Machine-learning estimates for materials that may not exist.

When the Sb(Se) defect in CsSnSe3 (space group #2) is calculated with ML-HSE (remark: further charges may be stable), the acceptor ionization energy (0/-) is 1.49 eV.